Crystal & Space group & System & Theory & Result \\
\hline
monoclinic Ni2MgGeTe3S & Cm, monoclinic & at 300 K & ML-r2SCAN+rVV10 & κL along c 2.8 W/m-K \\
rhombohedral HfTi2MgC & R-3m, rhombohedral & - & ML-r2SCAN meta-GGA & estimated band gap with SOC 0.0 eV \\
tetragonal Ta3Ru8Al5 & P4/mmm, tetragonal & - & ML-r2SCAN meta-GGA & colour parameter L* 76 \\
triclinic MnPd4Cu2Te & P1, triclinic & - & ML-r2SCAN meta-GGA & resistivity–mean free path product (ρλ) 22 ×10⁻¹⁶ Ω m² \\